Estimates, from a fitted model

Columns: ML-estimated band gap [eV]; ML-estimated formation enthalpy [eV/atom]; ML-estimated volume per atom [Å³ per atom]
CsSn0.04Ge0.96Br3 | 2.4 -1.3 36.1
Rb4Sb4Au9S12 | 2.1 -0.45 26.2
Br7Mn3Te7 | 1.6 -0.55 31.8
La2HfSe5 | 1.0 -2.0 24.5
CdTa0.75P0.25Se3 | 1.4 -0.67 25.0
Al0.7In0.3Sb0.5P0.5 | 1.6 -0.38 25.6
As0.6N0.4 | 1.6 0.17 17.69
SrBrCl | 6.7 -2.7 28.6
Ta2MgSr3O9 | 4.5 -3.3 12.82
K0.04Cs0.96As | 0.8 -0.54 38.7
MgPd3O4 | 0.42 -1.2 11.13
Ba2AgGaTe4 | 1.2 -1.2 33.4
Rb3TaSe4 | 2.7 -1.3 35.9
Cd4P2I2.7Br0.3 | 2.1 -0.49 29.0
Nb2NiS6 | 0.53 -0.9 18.46
Nd(InSe2)3 | 1.0 -1.0 25.9
Nd4Sn3S6O6 | 2.3 -2.3 18.16
Sb2S2.42Se0.58 | 1.5 -0.28 24.9
H4AuB2S2N3 | 2.7 -0.38 12.92
Na7Te4 | 2.3 -1.0 30.6
Ge0.37Pb0.63S0.1Se0.9 | 0.69 -0.42 26.8
Ba2PbMoO6 | 2.3 -2.4 16.09
Zn6O5Cl2 | 3.6 -1.7 14.96
InFe0.54Cr0.46O3 | 1.9 -1.9 11.03
Si0.1Hf0.9Se2 | 1.2 -1.4 24.8
BaGe0.15O5Pd0.85Sm2 | 2.5 -3.0 14.45
CsY7Se11 | 1.8 -2.1 29.0
Cs10Ti3P10O36 | 3.5 -2.7 17.06
Gd2NiO4 | 3.5 -3.0 12.44
Ba3TiTe3O | 1.3 -2.0 32.8
CoB2H5PbIN6 | 2.2 -0.32 12.86
Pr3TeO6I3 | 3.0 -2.5 21.7